Machine-learning estimates, not calculations

Crystal; Case; Method; Binding energy for (Ti_Al–Ni_i)^{+3} from Ti_Al^{+1} + Ni_i^{+2} (positive means attraction) [eV]
corundum (Al2O3); Ti incorporated on the Al sublattice paired with an interstitial Ni atom; estimated HSE; -0.94